Machine-learning estimates, not calculations

{"compound": "ZrMo2 (110) [Fd-3m] on a TiSi2 (021) [Cmcm] substrate", "method": "ML-estimated r2SCAN+rVV10", "work per unit area to separate the interface into two free surfaces [J m⁻²]": 4.52}